CdS$_{0.4375}$Se$_{0.5625}$–In$_{0.5}$Al$_{0.5}$As heterointerface grown on GaSb(001) | ML-HSE06 with spin–orbit coupling | predicted energy gap of the first layer: 1.53 eV